Formula  Symmetry  Functional  Surface energy σ [J/m2]
Lu2TiO5(110) slab  P-42m, No. 111  ML-r2SCAN  1.0
BaCa7Zr12O32(001) slab  Cm, No. 8  ML-r2SCAN  0.8
Mg2Cu2SnGe(11-20) slab  P-6m2, No. 187  ML-r2SCAN  0.8
Ba15Zr16TeO48(001) slab  Cm, No. 8  ML-r2SCAN  1.1